Within ML-HSE06, GeS2 (No. 186) is found to have a high-frequency polarizability α_∞ of 10 Å³ per formula unit.